Machine-learning estimates, not calculations

compound	symmetry	case	theory	binding energy (positive if they attract) (B_Ga(0) + Cl_As(0) → B_Ga–Cl_As(0)) [eV]
zinc-blende GaAs	F-43m	B_Ga-Cl_As pair	surrogate HSE06	0.32